Ca5Cu2Ga (space group I4/mcm) | ML-r²SCAN | plasma frequency 2.57 eV
Pt₆Ga₂B (space group No. 225) | ML-r²SCAN | plasma frequency 3.50 eV
SmAu₂Zn₉ (space group No. 141) | ML-r²SCAN | plasma frequency 3.64 eV
VIn₅ (space group No. 65) | ML-r²SCAN | plasma frequency 3.63 eV